Neural-network predictions for real and hypothetical materials (not calculations):

Task: estimate the ML-r²SCAN+rVV10 result for Ni2PS2 [P6_3/mmc].
Answer: plasma energy ħω_p 3.4 eV

Q: What does ML-r²SCAN give for Mg5IrAg4 [P4/mmm]?
A: The plasma energy ħω_p is 6.5 eV.